Estimates, from a fitted model

# ML-estimated band gap [electron volts]
Eu2ZnSe5: 1.21
Ga4Cd3SnBeTe11: 1.38
YbSeBiO2 (R3m): 1.25
Eu3Sc4S9: 1.61
ordered CaS0.5Te0.5: 3.82
Li0.8Tl0.2Cu3RhSe4: 0.80
CsSr2V3O10 (Pna21): 2.76
Ga1.01Cu1.53Se1.47: 1.44
Al2TeSe4: 2.04
Mg0.11Mn2.89O4: 2.08
Na0.25Li0.75B3P2Se10 (I4_1/a): 2.46
ZnS0.6O0.4: 2.97
GdNi2SbO6: 2.92
Fe2P3Br: 0.45
LiSc(SeO3)2: 5.52
TaTiAl0.8Ga0.2O6: 3.58
F7La6O10Sn3Tb: 3.49
KGdSe2: 3.10
BaTe0.98Se0.02Mo2O9: 3.09
Ge2Na2O6Zn: 4.35
CuKHfSe3: 1.11
ScSF: 3.08
SrGa2GeS6: 3.24
Fe2HgO4: 1.73